Estimates, from a fitted model

# ML-estimated volume per atom [Å³]
Pb2Sc0.3Ta1.7O6, 13.8
FeCl2O6, 14.7
Cd4Cu3Si3TeO12, 13.7
BiCl3F6 (Cmce), 19.1
VMgYO5, 12.5
GaSrNaS3, 24
BiC6H36N6O3F6, 8.5
TaZnLiO4, 11.1
Nb(CoGe)6, 13.0
In2Rh, 19.4
KAsH3O3F, 12.9
ErBiMoWO9, 13.9
CaMg2As1.75P0.25, 23
InH6Cl3N2, 13.7
BaCdP4S16W2, 24
Ba14I2Cl3O18F5, 21
Li1.95Ag0.05Te, 23
HoSn3Sr, 29
C2H7Ge3S, 13.8
Nd2Si2.5Al0.6O3.5N3.4, 12.8
ZrCl0.16F3.84, 13.2
GaCu2F7, 11.8
GaPtCe4, 28
Sr3Y(SeO3)2O2N, 15.5
La3MnInS7, 23
Te3Si8, 24
ScCeP2Cl3O9, 17.2
P2Ni4O9, 10.4
W2Ag2MgO8, 12.7
Sr2Mn0.96Cu1.5Ge0.04Se2O2, 17.5
Bi4Ti4Na6C3O23, 12.7
SrSi3Bi2O10, 13.9